Surrogate-model predictions

| Crystal | Symmetry | Case | Method | Remark | Result |
|---|---|---|---|---|---|
| hexagonal BN | - | 1NN complex of one Ge atom in place of a host B atom with the K interstitial | estimated HSE06 | shallow levels aren't counted | transition level above valence band (0/-2) 5.44 eV |
| monoclinic HfO2 | P21/c | complex of C in place of one Hf atom and substitutional S on the O sublattice | ML-estimated HSE06 | - | neutral complex dissociation energy 2.68 eV |
| SiC | P63mc | vacancy-mediated O diffusion, 4H, on Si's site, paired with a vacancy of Si, charge +2 | surrogate r2SCAN | - | migration barrier 7.19 eV |
| InP | F-43m | C on the P site paired with a P vacancy in charge state +2, zinc-blende | estimated r2SCAN | - | kinetic barrier to long-range diffusion 2.23 eV |